Estimates for ideal, clean interfaces

According to surrogate r2SCAN+rVV10, Au(111) grown on ScNi2(100) has an interfacial work of separation of 3.23 J m-2.
At the surrogate r2SCAN+rVV10 level, ZrRh3(111) grown on TiTe2(0001) shows an interfacial work of separation of 1.91 J m-2.